Predictions of a model fitted to DFT for possibly hypothetical materials:

| Crystal | Symmetry | Functional | ε$_2$ at 0.75 eV excluding the intraband (Drude) term |
|---|---|---|---|
| Ca$_2$Cu$_3$FeAs$_4$ | P-4m2, no. 115 | ML-r2SCAN meta-GGA | 21.0 |
| CaSr$_2$Ag$_2$Sn$_2$ | R-3m, no. 166 | ML-r2SCAN meta-GGA | 1.80 |
| Ca$_5$CuIn$_4$ | I4/mmm, no. 139 | ML-r2SCAN meta-GGA | 21.3 |
| Zr6GeN5 | C2/m | ML-r2SCAN meta-GGA | 65 |
| SiCrFeIr | F-43m, no. 216 | ML-r2SCAN meta-GGA | 30.2 |
| Si$_2$Te | Cmcm, no. 63 | ML-r2SCAN+rVV10 | 0.90 |
| Zr$_2$VSe | P4/mmm, no. 123 | ML-r2SCAN meta-GGA | 34.7 |
| Sc$_7$Ti$_8$Ni$_2$Hg$_7$Rh$_7$ | P4/mmm, no. 123 | ML-r2SCAN meta-GGA | 44.6 |
| Ho$_3$Ir$_2$Zn | P4/mmm, no. 123 | ML-r2SCAN meta-GGA | 48.2 |
| SrCd$_2$ | P6/mmm, no. 191 | ML-r2SCAN meta-GGA | 24.3 |
| Sc$_2$CoRhAu$_4$ | Amm2, no. 38 | ML-r2SCAN meta-GGA | 38.6 |
| Te3Ni | Pm-3n | ML-r2SCAN meta-GGA | 76 |
| Sc$_8$Ga$_8$CoRh$_7$ | P31m, no. 157 | ML-r2SCAN meta-GGA | 43.4 |
| ZrAgAu$_4$ | P4/mmm, no. 123 | ML-r2SCAN meta-GGA | 42.2 |
| La$_6$ZnSi$_2$ | Immm, no. 71 | ML-r2SCAN meta-GGA | 52 |
| BaRuGe$_3$ | I4mm, no. 107 | ML-r2SCAN meta-GGA | 45.5 |
| Ga$_5$GeBi | P4/mmm, no. 123 | ML-r2SCAN meta-GGA | 106 |
| Mn3Cd4Co6Ir2 | P42/mcm | ML-r2SCAN meta-GGA | 43.1 |
| Zr$_{34}$In$_7$Ag$_7$Sb$_2$N$_{15}$ | P1, no. 1 | ML-r2SCAN meta-GGA | 44.0 |
| ordered Ba$_{0.5}$Sr$_{0.5}$Ga$_2$NiSn$_2$ | P6$_3$/m, no. 176 | ML-r2SCAN meta-GGA | 44.3 |
| YRuCuSn | F-43m, no. 216 | ML-r2SCAN meta-GGA | 29.8 |
| YGeAl$_4$ | Cmcm, no. 63 | ML-r2SCAN meta-GGA | 82 |
| NiTePPd$_7$Rh | I-4m2, no. 119 | ML-r2SCAN meta-GGA | 57 |
| SrCo$_2$AgSn$_2$Pt | P1, no. 1 | ML-r2SCAN meta-GGA | 34.4 |